Machine-learning estimates for real and hypothetical materials (not simulated directly).

When NiNO2H5 in P1 is calculated with ML-r²SCAN+rVV10, the mass per unit volume is 2.6 g cm⁻³.